Surrogate-model predictions

[surrogate r2SCAN+rVV10] P63/mmc AgAlO2(10-10) with an I-42d CuGaSe2(101) overlayer: work of interfacial separation = 0.71 J/m^2
[surrogate r2SCAN+rVV10] Pm-3m ZrRh3(110) on Fd-3m Si(110) (remark: this method failed a lab check: work of separation): work of interfacial separation = 4.87 J/m^2
[surrogate r2SCAN+rVV10] F-43m GaSb(100) with an I4/mcm Ba3TiS5(001) overlayer: work of interfacial separation = 0.9 J/m^2
[surrogate r2SCAN+rVV10] P-3m1 Mg3Nb6O11(0001) with a P63/mmc WSe2(0001) overlayer: work of interfacial separation = 0.84 J/m^2
[surrogate r2SCAN+rVV10] P4/nmm CaHBr(001) with a Pnnm OsP2(101) overlayer: work of interfacial separation = 0.24 J/m^2
[surrogate r2SCAN+rVV10] P21/m TiS3(10-1) with a P4/mmm FePt(001) overlayer (remark: this method failed a lab check: work of separation): work of interfacial separation = 3.39 J/m^2
[surrogate r2SCAN+rVV10] P-6m2 WC(10-10) on P4/mmm Ba2Nb5O9(001): work of interfacial separation = 2.79 J/m^2
[surrogate r2SCAN+rVV10] R-3m LiPb(10-11) on R-3m RbErO2(0001) (remark: this method failed a lab check: work of separation): work of interfacial separation = 0.35 J/m^2
[surrogate r2SCAN+rVV10] Pm-3m KMgF3(110) with a Pnnm RuSb2(110) overlayer: work of interfacial separation = 0.36 J/m^2
[surrogate r2SCAN+rVV10] I4/mmm Sr4As2O(101) with a P42/mnm MnF2(100) overlayer: work of interfacial separation = 1.21 J/m^2
[surrogate r2SCAN+rVV10] Pm-3m SrMg(110) on Imma Zn2SnO4(001) [spinel (100)] (remark: this method failed a lab check: work of separation): work of interfacial separation = 2.54 J/m^2
[surrogate r2SCAN+rVV10] I4/m Ti5Te4(100) on I4/m Ti4O5(101): work of interfacial separation = 1.37 J/m^2
[surrogate r2SCAN+rVV10] Pm-3n W(100) on P41212 SiO2(001) (remark: this method failed a lab check: work of separation): work of interfacial separation = 3.15 J/m^2
[surrogate r2SCAN+rVV10] C2/c LiTa3O8(010) with an Imm2 SrSi6N8(100) overlayer: work of interfacial separation = 2.5 J/m^2
[surrogate r2SCAN+rVV10] Pnma SrY2O4(001) with an I4/mcm Co2B(101) overlayer (remark: this method failed a lab check: work of separation): work of interfacial separation = 1.49 J/m^2
[surrogate r2SCAN+rVV10] R32 Ni3S2(10-11) on C2/c NdB3O6(10-1) (remark: this method failed a lab check: work of separation): work of interfacial separation = 0.54 J/m^2